Ba2GeS4 (space group P2_1/m, monoclinic), neutral S-site vacancy, S-rich by ML-r2SCAN+rVV10 -> E_form 1.88 eV
RbAg3Te2 (space group C2/m, monoclinic), neutral Ag-site vacancy, Ag-rich by ML-r2SCAN+rVV10 -> E_form 0.23 eV
PtCoTe3 (space group R-3, rhombohedral) by ML-HSE06 -> predicted band gap 0.00 eV
Sn2Nb3O9 (space group P-3m1, trigonal) by ML-r2SCAN -> predicted band gap 0.00 eV
In5Ga35Si16 (space group C2/m, monoclinic), (31-1) facet by ML-r2SCAN -> work function 4.32 eV
CaPmCrCl2O11 (space group C2, monoclinic), (101) facet by ML-r2SCAN (remark: 4f levels left out) -> ionization energy 6.52 eV
HTa3O8 (space group C2/c, monoclinic) by ML-r2SCAN (remark: without LO-TO splitting) -> maximum zone-center phonon frequency (no LO-TO splitting) 2359 cm⁻¹
CuScS2 (space group P-4m2, tetragonal), antisite S on the Sc sublattice by ML-r2SCAN with HSE06 band edges (remark: further charges may be stable) -> (0/-) level relative to the valence band maximum 1.00 eV